Machine-learning estimates for known or invented materials.

Formula & Theory & Remark & Formation energy E_f [eV/atom] \\
\hline
amorphous As49Ta40Ti11 oxide & ML-DFT (r2SCAN) & a learned potential made the glass & -2.42 \\
S-Se-As-Ge-Ga glass (26 at.% Se, 16 at.% As, 8 at.% Ge and 6 at.% Ga, balance S) & ML-r²SCAN+D3 & a learned potential made the glass & -0.15 \\
Te-Se-Sb-Ge glass (32 at.% Se, 22 at.% Sb and 7 at.% Ge, balance Te) & ML-r²SCAN+D3 & a learned potential made the glass & -0.05 \\
amorphous As42Te1Se45S12 & ML-r²SCAN+D3 & a learned potential made the glass & -0.02 \\
amorphous Si45Ir31Sc24 oxynitride with 36% N & ML-DFT (r2SCAN) & a learned potential made the glass & -2.17 \\
magnesium strontium tantalum oxide glass (Sr/(Mg+Sr+Ta) = 0.46, Ta/(Mg+Sr+Ta) = 0.08) & ML-DFT (r2SCAN) & a learned potential made the glass & -2.87 \\
Te-Ge-Sb glass (24 at.% Ge and 23 at.% Sb, balance Te) & ML-r²SCAN+D3 & a learned potential made the glass & 0.03 \\
silicon aluminum lanthanum magnesium oxide glass (Al/(Si+Al+La+Mg) = 0.28, La/(Si+Al+La+Mg) = 0.26, Mg/(Si+Al+La+Mg) = 0.1) & ML-DFT (r2SCAN) & a learned potential made the glass & -3.23 \\
Se-As-Te-Sb glass (28 at.% As, 17 at.% Te and 9 at.% Sb, balance Se) & ML-r²SCAN+D3 & a learned potential made the glass & -0.01 \\
strontium tantalum oxide glass (Ta/(Sr+Ta) = 0.28) & ML-DFT (r2SCAN) & a learned potential made the glass & -3.05 \\
TaSiLaON glass (15.3 at.% Ta, 12.9 at.% Si, 5 at.% La, 57.5 at.% O and 9.4 at.% N) & ML-DFT (r2SCAN) & a learned potential made the glass & -2.77 \\
MgSiScON glass (17.3 at.% Mg, 14.7 at.% Si, 11.2 at.% Sc, 43.8 at.% O and 13.1 at.% N) & ML-DFT (r2SCAN) & a learned potential made the glass & -2.66 \\
Te-Ga glass (27 at.% Ga, balance Te) & ML-r²SCAN+D3 & a learned potential made the glass & -0.14 \\
amorphous Si70Ta19Al11 oxide & ML-DFT (r2SCAN) & a learned potential made the glass & -2.93 \\
amorphous Si65Al23La12 oxynitride with 35% N & ML-DFT (r2SCAN) & a learned potential made the glass & -2.35 \\
silicon aluminum lanthanum oxide glass (Al/(Si+Al+La) = 0.31, La/(Si+Al+La) = 0.06) & ML-DFT (r2SCAN) & a learned potential made the glass & -3.02 \\
amorphous Si48Y26Sc26 oxynitride with 15% N & ML-DFT (r2SCAN) & a learned potential made the glass & -3.05 \\
silicon yttrium titanium lanthanum oxide glass (Y/(Si+Y+Ti+La) = 0.22, Ti/(Si+Y+Ti+La) = 0.08, La/(Si+Y+Ti+La) = 0.05) & ML-DFT (r2SCAN) & a learned potential made the glass & -3.17 \\
Ge-Te-Sb glass (25 at.% Te and 18 at.% Sb, balance Ge) & ML-r²SCAN+D3 & a learned potential made the glass & 0.04 \\
amorphous Se70Mn30 oxide & ML-DFT (r2SCAN) & a learned potential made the glass & -1.59 \\
SiMgScON glass (18.9 at.% Si, 13.7 at.% Mg, 10.3 at.% Sc, 37.7 at.% O and 19.4 at.% N) & ML-DFT (r2SCAN) & a learned potential made the glass & -2.43 \\
Se-Te-Ge glass (19 at.% Te and 12 at.% Ge, balance Se) & ML-r²SCAN+D3 & a learned potential made the glass & -0.02 \\
SiAlSrON glass (25.6 at.% Si, 12 at.% Al, 2.4 at.% Sr, 37.2 at.% O and 22.8 at.% N) & ML-DFT (r2SCAN) & a learned potential made the glass & -2.22 \\
Te-Sb-As glass (15 at.% Sb and 14 at.% As, balance Te) & ML-r²SCAN+D3 & a learned potential made the glass & 0.08 \\
SiSrON glass (30.3 at.% Si, 9.6 at.% Sr, 39.6 at.% O and 20.4 at.% N) & ML-DFT (r2SCAN) & a learned potential made the glass & -2.34 \\
Ge-S-Ga glass (41 at.% S and 13 at.% Ga, balance Ge) & ML-r²SCAN+D3 & a learned potential made the glass & -0.22 \\
magnesium silicon tantalum aluminum oxide glass (Si/(Mg+Si+Ta+Al) = 0.22, Ta/(Mg+Si+Ta+Al) = 0.09, Al/(Mg+Si+Ta+Al) = 0.06) & ML-DFT (r2SCAN) & a learned potential made the glass & -2.94 \\
SiLaON glass (20.9 at.% Si, 19.3 at.% La, 37.7 at.% O and 22.1 at.% N) & ML-DFT (r2SCAN) & a learned potential made the glass & -2.61 \\
Te-Sb-As glass (32 at.% Sb and 11 at.% As, balance Te) & ML-r²SCAN+D3 & a learned potential made the glass & 0.02 \\
SiYLaON glass (22 at.% Si, 10 at.% Y, 8 at.% La, 38.4 at.% O and 21.6 at.% N) & ML-DFT (r2SCAN) & a learned potential made the glass & -2.61 \\
amorphous Sb54La37Ti9 oxide & ML-DFT (r2SCAN) & a learned potential made the glass & -2.56 \\
amorphous As85Al15 oxide & ML-DFT (r2SCAN) & a learned potential made the glass & -2.00 \\